crystal	space group	functional	remark	predicted E$_{g}$ [eV]
K$_{3}$TlBi$_{2}$S$_{6}$	C2/m	ML-GW (G0W0@r2SCAN)	-	2.0
MnSnSb	Fddd	ML-HSE06	-	0.0
LiCa$_{11}$H$_{18}$Br$_{5}$	C2	ML-HSE06	-	4.0
Mg$_{2}$Be$_{3}$Sn$_{2}$Se$_{8}$	Pm	ML-HSE06	-	1.0
AuSbP2F12	P21/c	ML-HSE06	-	4.6
Tm2MgHg3S7	P-43m	ML-HSE06	4f levels left out	1.9
CaMg9Cd2S12	P-1	ML-HSE06	-	3.5
Fr4HgAs2	R-3m	ML-HSE06	-	0.9
C$_{12}$H$_{17}$ClN$_{3}$O$_{6}$	Fdd2	ML-HSE06	-	3.2
NiCoTe$_{4}$	I$\bar{4}$m2	ML-HSE06	-	0.0
Ca$_{2}$B	I4/mmm	ML-HSE06	-	0.0
K3PO4	P-43n	ML-GW (G0W0@r2SCAN)	-	7.4
BiV$_{2}$Br$_{8}$	C2/m	ML-HSE06	-	0.0
BeTiN$_{2}$	C2	ML-HSE06	-	2.7
Ba$_{2}$Nb$_{3}$(PF$_{6}$)F$_{18}$	R$\bar{3}$	ML-HSE06	-	7.0
Sr3In12Ga16Po21Se18	P-62c	ML-HSE06	-	0.9
In2Sn2O7	Pnma	ML-HSE06	-	2.5
Ca3Mg2Cu25O30	C2221	ML-GW (G0W0@HSE06)	-	2.3
Na$_{3}$PO$_{4}$	Pnma	ML-HSE06	-	6.0
La$_{2}$Tc$_{3}$O$_{9}$	P$\bar{3}$c1	ML-HSE06	-	2.8
ZnNi$_{4}$O$_{5}$	C2/m	ML-HSE06	-	4.0
RaSnO$_{2}$	P2$_{1}$/m	ML-HSE06	-	2.2
Sr$_{2}$Fe$_{2}$Ga$_{2}$C	C2/m	ML-HSE06	-	0.0
KAg$_{4}$BiPd$_{4}$Se$_{8}$S$_{2}$	P$\bar{4}$3m	ML-HSE06	-	0.0
TiSnIrS3O3	P4/mmm	ML-DD-r2SCANH with spin-orbit coupling	-	0.5
ZnPtAu$_{2}$O$_{4}$	P2/m	ML-HSE06	-	0.6
AgInSeS	I2$_{1}$2$_{1}$2$_{1}$	ML-GW (G0W0@r2SCAN)	-	1.2
Y$_{2}$MoSiO$_{8}$	I$\bar{4}$	ML-DD-RSH-CAM with spin-orbit coupling	-	5.1
CaMgTi$_{4}$Cd$_{2}$O$_{12}$	P6$_{3}$	ML-HSE06	-	4.3
Ba3PtP2	Pnma	ML-HSE06	-	0.5
Na$_{4}$Y$_{3}$ScS$_{8}$	R$\bar{3}$m	ML-HSE06	-	3.1
MgZnNiPtS$_{4}$	Pmm2	ML-HSE06	-	1.3